Machine-learning estimates, not calculations

When P6/mmm NbAu2(10-10) on P-31m Ta2N(0001) is calculated with surrogate r2SCAN+rVV10, the W$_{sep}$ is 5.5 J/m^2.
We ran surrogate r2SCAN+rVV10 on the Fm$\bar{3}$m Cu(111)/Pnnm OsP$_2$(010) interface (remark: this method failed a lab check: work of separation) and found that its W$_{sep}$ is 2.7 J/m^2.
When the P$\bar{3}$m1 PtTe$_2$(0001)/P6$_3$/mmc La(0001) interface is calculated with surrogate r2SCAN+rVV10, the W$_{sep}$ is 2 J/m^2.
We ran surrogate r2SCAN+rVV10 on Mg(0001) on WSi2(001) (molybdenum disilicide structure) (remark: this method has passed no lab check, and failed one on pairs that react) and found that its W$_{sep}$ is 2.1 J/m^2.
When ThO$_2$(111) covered by Os(0001) is calculated with surrogate r2SCAN+rVV10 (remark: this method failed a lab check: a work of adhesion's change between two substrates), the W$_{sep}$ is 1.2 J/m^2.
When Fd-3m LaNi2(110) on Cmcm FeAl6(100) is calculated with surrogate r2SCAN+rVV10, the W$_{sep}$ is 3.1 J/m^2.
We ran surrogate r2SCAN+rVV10 on the Pnma HfSi(210)/I4/mcm CoSn$_2$(101) interface and found that its W$_{sep}$ is 2.1 J/m^2.
We ran surrogate r2SCAN+rVV10 on Fm-3m Ag(111) on Fm-3m TiC(100) and found that its W$_{sep}$ is 1.6 J/m^2.
When the C2/c SrAl$_4$O$_7$(110)/I4$_1$/amd ZrSiO$_4$(110) interface is calculated with surrogate r2SCAN+rVV10, the W$_{sep}$ is 1.8 J/m^2.
We ran surrogate r2SCAN+rVV10 on R-3m LiPb(10-11) on Im-3m Fe(100) and found that its W$_{sep}$ is 2.2 J/m^2.
When R3̄m KTbS₂(0001) grown on Fm3̄m Rb₂PtCl₆(110) is calculated with surrogate r2SCAN+rVV10, the W$_{sep}$ is 0.3 J/m^2.
When the F$\bar{4}$3m AlSb(111)B/P6$_3$mc CdS(0001)A interface is calculated with surrogate r2SCAN+rVV10, the W$_{sep}$ is 1.6 J/m^2.
We ran surrogate r2SCAN+rVV10 on the P6$_3$/mmc Hf$_2$S(0001)/Fm$\bar{3}$m MgO(100) interface (remark: this method failed a lab check: work of separation) and found that its W$_{sep}$ is 1.3 J/m^2.
When Pnma Sb2Se3(101) on Pnma CaSnO3(001) is calculated with surrogate r2SCAN+rVV10, the W$_{sep}$ is 0.6 J/m^2.
When the Pnma Sr$_2$Si(100)/R$\bar{3}$c Ga$_2$O$_3$(01$\bar{1}$2) interface is calculated with surrogate r2SCAN+rVV10, the W$_{sep}$ is 1.8 J/m^2.
We ran surrogate r2SCAN+rVV10 on Ce(001) on Mo-ended Mo2B(001) (CuAl2 structure) (remark: this method has passed no lab check, and failed one on pairs that react) and found that its W$_{sep}$ is 3.7 J/m^2.
We ran surrogate r2SCAN+rVV10 on the Fm$\bar{3}$m Ni(110)/P4$_2$/mnm MoO$_2$(101) interface and found that its W$_{sep}$ is 2.2 J/m^2.
When P63/mmc Li3P(10-10) on Cmc21 Ag5SbS4(110) is calculated with surrogate r2SCAN+rVV10, the W$_{sep}$ is 0.6 J/m^2.
When the P$\bar{3}$m1 SnS$_2$(0001)/I4/mmm Sr$_2$ZnN$_2$(001) interface is calculated with surrogate r2SCAN+rVV10, the W$_{sep}$ is 0.7 J/m^2.
When baddeleyite-structured ZrO$_2$(111) covered by Ba(110) is calculated with surrogate r2SCAN+rVV10 (remark: this method failed a lab check: a work of adhesion's change between two substrates), the W$_{sep}$ is 1 J/m^2.
When P4/nmm Ba2OTe(001) on R-3m Bi2Se3(0001) is calculated with surrogate r2SCAN+rVV10, the W$_{sep}$ is 0.4 J/m^2.
We ran surrogate r2SCAN+rVV10 on the Pm$\bar{3}$m BaNbO$_3$(100)/Pm$\bar{3}$m NdCd(100) interface and found that its W$_{sep}$ is 2.2 J/m^2.
We ran surrogate r2SCAN+rVV10 on the P2$_1$/c As$_2$Se$_3$(010)/Pnnm InS(010) interface and found that its W$_{sep}$ is 0.3 J/m^2.
We ran surrogate r2SCAN+rVV10 on the P$\bar{3}$m1 Sb$_2$Te(0001)/P6$_4$22 TaSi$_2$(0001) interface and found that its W$_{sep}$ is 1.1 J/m^2.